| formula | symmetry | method | bulk modulus [GPa] |
|---|---|---|---|
| TaO(PO4) (tantalum oxyphosphate) | Cc, #9 | ML-r2SCAN meta-GGA | 81 |